Machine-learning estimates, not calculations

surrogate r2SCAN+rVV10 gives cubic TiN (100)/tetragonal Cu2ZnGeS4 (110) (remark: this method failed a lab check: work of separation) a work of separation of 0.77 J/m².
surrogate r2SCAN+rVV10 predicts that cubic LaTe (100)/tetragonal InGaSb2 (001) [zincblende (100)] (remark: this method failed a lab check: work of separation) has a work of separation of 1.34 J/m².
surrogate r2SCAN+rVV10 gives tetragonal BaS3 (001)/wurtz-stannite AgCd2GaS4 (100) a work of separation of 0.66 J/m².
surrogate r2SCAN+rVV10 gives triclinic In4Sn3O12 (001)/tetragonal CdAs2 (100) a work of separation of 1.09 J/m².